These calculated values have been blurred a little, so none is exact.

The approximate r2SCAN+rVV10 with HSE06 band edges result for the E$_{v}$(InP) - E$_{v}$(CuInSe$_{2}$) of a cubic InP(110)/tetragonal CuInSe$_{2}$(110) stack is -0.34 eV.
The entry for a cubic SnTe(100)/orthorhombic BaTiO$_{3}$(100) stack records the approximate r2SCAN+rVV10 with HSE06 band edges E$_{v}$(SnTe) - E$_{v}$(BaTiO$_{3}$) as about 2.06 eV.
In approximate r2SCAN+rVV10 with HSE06 band edges, the E$_{v}$(SrO) - E$_{v}$(Sb$_{2}$Se$_{3}$) associated with a cubic SrO(100)/orthorhombic Sb$_{2}$Se$_{3}$(100) stack is -1.12 eV.
With the approximate r2SCAN+rVV10 with HSE06 band edges functional, the E$_{v}$(Ba$_{3}$SiO$_{5}$) - E$_{v}$(InGaSb$_{2}$) for I4/mcm Ba3SiO5(110) on P-4m2 InGaSb2(100) [zincblende (110)] works out to -2.6 eV.
In this work, the E$_{v}$(AlInAs$_{2}$) - E$_{v}$(Ga$_{2}$O$_{3}$) for a tetragonal AlInAs$_{2}$(001) [zincblende (100)]/monoclinic Ga$_{2}$O$_{3}$(100) stack at the approximate r2SCAN+rVV10 with HSE06 band edges level is 3.4 eV.
The table lists the approximate r2SCAN+rVV10 with HSE06 band edges E$_{v}$(BaSrTi$_{2}$O$_{6}$) - E$_{v}$(BeTe) for a tetragonal BaSrTi$_{2}$O$_{6}$(100) [perovskite (110)]/cubic BeTe(110) stack as -3.5 eV.
Evaluating the E$_{v}$(BaB$_{2}$Se$_{6}$) - E$_{v}$(Sm$_{2}$O$_{2}$S) for an orthorhombic BaB$_{2}$Se$_{6}$(001)/trigonal Sm$_{2}$O$_{2}$S(0001) stack (remark: 4f levels left out) with approximate r2SCAN+rVV10 with HSE06 band edges gives about 0.7 eV.
Within approximate r2SCAN+rVV10 with HSE06 band edges, the E$_{v}$(IrF$_{3}$) - E$_{v}$(Rb$_{2}$Te) for a rhombohedral IrF$_{3}$(10$\bar{1}$4)/cubic Rb$_{2}$Te(110) stack comes to -1.21 eV.
With approximate r2SCAN+rVV10 with HSE06 band edges, the E$_{v}$(MgCN$_{2}$) - E$_{v}$(PbSe) for R-3m MgCN2(01-12) on Fm-3m PbSe(100) is about -2.06 eV.
For P63/mmc MoSe2(0001) on R3m MoS2(0001), the E$_{v}$(MoSe$_{2}$) - E$_{v}$(MoS$_{2}$) at the approximate r2SCAN+rVV10 with HSE06 band edges level of theory is about 0.76 eV.
